hexagonal Mg3AlOs6Pt2 (space group #194) by ML-r2SCAN => bulk resistivity at room temperature 58 μΩ-cm